Values estimated by a neural network for possibly hypothetical materials

Formula; Symmetry; System; Theory; Remark; Result
melt-quenched amorphous Nb₈₀N₂₀ (3.190 g/cc); -; -; ML-DFT-r2SCAN; a learned potential made the glass; static dielectric constant ε_0 16.8
bilayer SnTe; -; -; ML-r2SCAN+rVV10; this method failed a lab check; work of adhesion (W_ad) 0.387 J m-2
amorphous Hf68Si32 oxynitride with 14% N; -; -; ML-DFT-r2SCAN; a learned potential made the glass; static dielectric constant ε_0 14.3
RhO₂/Si(111), with interfacial Au; -; -; ML-DFT-r2SCAN; -; interfacial energy -5.60 J m-2
MgZn2In6Ga3; C2; (22-3) surface; an ML model of the study of adsorption in HSE06+D4 (starting from r2SCAN's structures); -; HSE06+D4 adsorption energy of oxygen -0.32 eV
monoclinic C₆H₆BrCuNO₄; P2₁/c; -; ML-r2SCAN+rVV10; -; effective mass of a hole (m*_h) 12.9 m_0
orthorhombic Al₂As₃Li₁₅N₄; Pmn2₁; -; ML-DFT-r2SCAN; -; effective mass of a hole (m*_h) 0.86 m_0
film of Bi(0001) on Sb₂O₃(100); -; -; ML-r2SCAN+rVV10 with HSE06 band edges; -; n-type barrier height 1.35 eV
film of hexagonal AuSn(101̄0) on cubic BaS(100); -; -; ML-r2SCAN+rVV10; this method failed a lab check; ideal work of separation (W_sep) 0.58 J m-2
rhombohedral AlRu₃Tb₂; R3̄m; -; ML-DFT-r2SCAN; -; shear modulus of elasticity 43.9 GPa
trigonal Au₂P₂Th (101̄3) surface; P3̄m1; from the bulk band edges; ML-DFT-r2SCAN; -; ionisation energy 4.46 eV
C4H6N2OS; P212121; neutral O vacancy, O-rich; ML-DFT-r2SCAN; -; E_form 3.00 eV
cubic HfS₈Sc₆; Fm3̄m; -; ML-r2SCAN+rVV10; -; mean linear CTE at 300 K 11.5 10⁻⁶/K
orthorhombic Br₂Cl₂Ti; Cmmm; -; ML-r2SCAN+rVV10; -; CBM effective mass 2.44 m_0
MgRhPtSi2; P4/nmm; -; ML-DFT-r2SCAN; -; bulk modulus 158 GPa
monoclinic K₃Nb₂S₁₁; C2/c; -; ML-r2SCAN+rVV10; -; CBM effective mass 6.2 m_0
HfMo₂/InGaP₂(001); -; -; ML-DFT-r2SCAN; -; interfacial energy -0.12 J m-2
monoclinic Al₁₁LiNa₁₀O₂₂; Cm; -; ML-DFT-r2SCAN; without LO-TO splitting; top zone-centre optical mode 934 cm⁻¹
ZnGeOSe; P4/nmm; -; ML-DFT-r2SCAN; -; clamped-ion dielectric permittivity ε(∞) 10.2
Fe(110) on HfO2(111) (baddeleyite structure); -; -; ML-r2SCAN+rVV10 with HSE06 band edges; -; n-type barrier height 1.68 eV
amorphous Zn60As40 oxide; -; -; ML-r2SCAN+rVV10; a learned potential made the glass; modulus of elasticity 73 GPa
RhPb2 on CdS(10-10); -; -; ML-DFT-r2SCAN; -; interfacial energy 0.43 J m-2
orthorhombic PtRh₂Zn (011) surface; Cmcm; -; ML-DFT-r2SCAN; -; specific surface energy 1.96 J m-2
InAs/MgS₀.₃₁₂₅Se₀.₆₈₇₅ heterojunction, coherently strained to (001)-oriented GaAs₀.₂₅Sb₀.₇₅; -; -; ML-HSE06 + spin-orbit coupling; this method failed a lab check; conduction band offset of MgS₀.₃₁₂₅Se₀.₆₈₇₅ with respect to InAs 1.32 eV